Surrogate-model predictions

film of PtCoO2(0001) on Cu2SnTe3(121) by estimated r²SCAN+rVV10 → work of separation 3.39 J/m²
Pnma SrNbO3(101) on Cmcm TiSi2(010) by estimated r²SCAN+rVV10 → work of separation 2.7 J/m²